| Crystal | Space group | Method | Mean linear thermal expansion coefficient at 300 K from r2SCAN [10⁻⁶/K] |
|---|---|---|---|
| LaMg₂Ni₉ | R3̄m | ML-r2SCAN, quasi-harmonic to first order | 12 |